Machine-learning estimates, not calculations

{"formula": "4H-CSi", "sg": "P63mc", "case": "pair made of a vanadium substitutional on silicon and an interstitial potassium atom", "xc": "estimated DFT-HSE06", "remark": "shallow levels aren't counted", "(0/1+) level relative to the valence band maximum [eV]": 1.46}
{"formula": "zinc-blende SiGe", "sg": "F-43m", "case": "vacancy of Ge next to interstitial Ni, an ordered alloy", "xc": "ML-estimated DFT-HSE06", "remark": "shallow levels aren't counted", "(1−/0) level relative to the valence band maximum [eV]": 0.34}
{"formula": "diamond (C)", "case": "S_C–K_i", "xc": "surrogate DFT-HSE06", "remark": "shallow levels aren't counted", "(1−/0) level relative to the valence band maximum [eV]": 4.86}
{"formula": "HfZrO4", "sg": "Pc", "case": "Cu on Hf's site next to Sc on Hf's site, an ordered alloy", "xc": "ML-estimated DFT-HSE06", "pairing energy (neutral defects, positive means attraction) [eV]": 0.93}